Values estimated by a neural network for real and hypothetical materials:

Compound & Method & Remark & Energy of formation from the elements [eV per atom] \\
\hline
amorphous In42Ge31Se22S5 & ML-r²SCAN+rVV10 & a learned potential made the glass & -0.22 \\
a-Si-Ta-O (cation ratio Si:Ta = 60:40) & ML-r²SCAN+rVV10 & a learned potential made the glass & -2.98 \\
amorphous Zr0.22Sb0.14S0.64 & ML-r²SCAN+rVV10 & a learned potential made the glass & -0.93 \\
amorphous Al0.63Hf0.32Si0.05O1.685 & ML-r²SCAN+rVV10 & a learned potential made the glass & -3.39 \\
amorphous Si-N-H (26 at.% N and 22 at.% H, balance Si, 2.060 g/cm3) & ML-r²SCAN+rVV10 & a learned potential made the glass & -0.35 \\
amorphous Ta0.56Hf0.34Zr0.1O2.28 & ML-r²SCAN+rVV10 & a learned potential made the glass & -3.31 \\
amorphous Ba50Cu30Sr20 oxide & ML-r²SCAN+rVV10 & a learned potential made the glass & -2.39 \\
amorphous Hf41Lu30Ti29 oxide & ML-r²SCAN+rVV10 & a learned potential made the glass & -3.64 \\